Surrogate-model predictions

ML-estimated r2SCAN+rVV10 predicts that orthorhombic IrSi(010) on top of hexagonal Mg(10$\bar{1}$1) has a work of separation of 2.63 J/m².

ML-estimated r2SCAN+rVV10 gives Fm-3m K2Pt(110) on Ima2 Ca2Al2O5(010) a work of separation of 1.25 J/m².

ML-estimated r2SCAN+rVV10 predicts that hexagonal InGaO$_{3}$(11$\bar{2}$0) on top of rhombohedral CuGaO$_{2}$(01$\bar{1}$2) has a work of separation of 1.09 J/m².

ML-estimated r2SCAN+rVV10 predicts that Fm-3m YSb(100) on Pmmn Cu3Sn(001) has a work of separation of 1.13 J/m².

ML-estimated r2SCAN+rVV10 predicts that Fm-3m Pd(100) on I41md NbAs(101) has a work of separation of 3.73 J/m².

ML-estimated r2SCAN+rVV10 gives cubic ZrRh$_{3}$(111) on top of rhombohedral AlF$_{3}$(0001) (remark: this method failed a lab check: work of separation) a work of separation of 1.33 J/m².

ML-estimated r2SCAN+rVV10 predicts that Pnma PtSi(100) on Ibam SiSe2(010) (remark: this method failed a lab check: work of separation) has a work of separation of 0.45 J/m².

ML-estimated r2SCAN+rVV10 gives hexagonal Ni$_{3}$N(10$\bar{1}$1) on top of hexagonal MoSe$_{2}$(0001) (remark: this method failed a lab check: work of separation) a work of separation of 1.53 J/m².

ML-estimated r2SCAN+rVV10 predicts that trigonal Mg$_{4}$Ta$_{2}$O$_{9}$(0001) on top of orthorhombic YAlO$_{3}$(110) has a work of separation of 2.03 J/m².

ML-estimated r2SCAN+rVV10 predicts that Fm-3m Co2MnSi(110) on Fd-3m MgAl2O4(100) (remark: this method failed a lab check: work of separation) has a work of separation of 1.54 J/m².

ML-estimated r2SCAN+rVV10 predicts that L21 Co$_{2}$FeAl(110) on top of PbFCl-type CaHBr(001) (remark: this method failed a lab check: work of separation) has a work of separation of 0.22 J/m².

ML-estimated r2SCAN+rVV10 gives L10 MnPt(101) on top of cubic Laves phase YPt$_{2}$(111) a work of separation of 3.51 J/m².

ML-estimated r2SCAN+rVV10 predicts that I41/amd YSi2(001) on F-43m BeSe(110) (remark: this method failed a lab check: work of separation) has a work of separation of 0.34 J/m².

ML-estimated r2SCAN+rVV10 gives Pnma IrSi(101) on Pm-3m FeCo(110) a work of separation of 4.06 J/m².

ML-estimated r2SCAN+rVV10 predicts that Fm-3m Ir(100) on I4mm BaSrTi2O6(110) [perovskite (100)] (remark: this method failed a lab check: work of separation) has a work of separation of 3.04 J/m².

ML-estimated r2SCAN+rVV10 gives face-centered cubic Ag(100) on top of tetragonal SrS$_{2}$(112) (remark: this method failed a lab check: work of separation) a work of separation of 0.94 J/m².

ML-estimated r2SCAN+rVV10 predicts that Fm-3m Pd(111) on F-43m BeTe(100) (remark: this method failed a lab check: work of separation) has a work of separation of 2.09 J/m².

ML-estimated r2SCAN+rVV10 predicts that fcc Cu(100) on top of tetragonal Pb$_{2}$ZrTiO$_{6}$(110) [perovskite (100)] (remark: this method failed a lab check: work of separation) has a work of separation of 1.41 J/m².

ML-estimated r2SCAN+rVV10 predicts that Sn(100) on In2O3(11−20) (corundum structure) (remark: this method failed a lab check: a work of adhesion's change between two substrates) has a work of separation of 0.92 J/m².

ML-estimated r2SCAN+rVV10 gives hexagonal TiB$_{2}$(0001) on top of hexagonal V$_{2}$AlC(0001) a work of separation of 8.6 J/m².

ML-estimated r2SCAN+rVV10 gives R-3m BaGeF6(10-10) on Fm-3m Rb2PbCl6(100) a work of separation of 0.42 J/m².

ML-estimated r2SCAN+rVV10 predicts that hexagonal PbI$_{2}$(0001) [4H polytype] on top of cubic GaAs(110) has a work of separation of 0.2 J/m².

ML-estimated r2SCAN+rVV10 gives cubic ScPt(110) on top of orthorhombic TiSi(210) a work of separation of 2.63 J/m².

ML-estimated r2SCAN+rVV10 predicts that orthorhombic Sn$_{2}$S$_{3}$(001) on top of cubic PbSe(111) has a work of separation of 0.28 J/m².